# Approximate values from a learned model (not calculations)

ML-r²SCAN run on tetragonal Fe8Hg3S12Se4Zn (P-42m, #111), evaluated at temperature T = 300 K finished: isotopically pure lattice thermal conductivity = 1.6 W/m-K